# Approximate values from a learned model for known or invented materials

Task: estimate the ML-r2SCAN meta-GGA result for CdHg2Se3 (space group I41/acd).
Answer: electronic permittivity by r2SCAN 9.9